rhombohedral CsSbF6 (cesium hexafluoroantimonate) [R-3m]; ML-r2SCAN; conduction-band effective mass: 0.84 m0
tetragonal AlInZnTe4 [I-4]; ML-r2SCAN; conduction-band effective mass: 0.36 m0